Machine-learning estimates, not calculations

Within estimated HSE06, an O–Cu defect pair (O(i)–Cu(i)) in low quartz (silica) is found to have a binding energy (positive if they attract) (Cu_i(+1) + O_i(-2) → Cu_i–O_i(-1)) of 3.06 eV.
Within surrogate HSE06, Fe on Ga's site next to Fe on Ga's site in beta-Ga2O3 (space group C2/m) (remark: shallow levels aren't counted) is found to have a transition level above valence band (0/-1) of 3.83 eV.
Sn on C's site next to interstitial Li in C (space group Fd-3m) was studied in ML-HSE06 (remark: shallow levels aren't counted), where its transition level above valence band (0/-1) equals 4.04 eV.
An interstitial vanadium atom next to an In dopant on a Ga site in gallium nitride was studied in estimated HSE06, where its binding energy (positive if they attract) (In_Ga(0) + vanadium_i(0) → In_Ga–vanadium_i(0)) equals 0.18 eV.
A Li–Cl defect pair (Li(i)–Cl(C)) in β-silicon carbide was studied in surrogate HSE06 (remark: shallow levels aren't counted), where its transition level above valence band (+3/+2) equals 1.03 eV.
Within surrogate HSE06, B on Hf's site next to N on O's site in monoclinic HfO2 (space group P21/c) (remark: shallow levels aren't counted) is found to have a transition level above valence band (-2/-3) of 5.59 eV.
Within estimated r²SCAN, migration of the Sc(Zn)–V(Zn) pair in zinc-blende ZnS (space group F-43m) (singly negative) is found to have a migration barrier of 1.42 eV.
Within ML-estimated r²SCAN, migration of the N interstitial in ordered ferroelectric Hf0.5Zr0.5O2 (space group Pc) (singly negative) is found to have a migration barrier of 0.99 eV.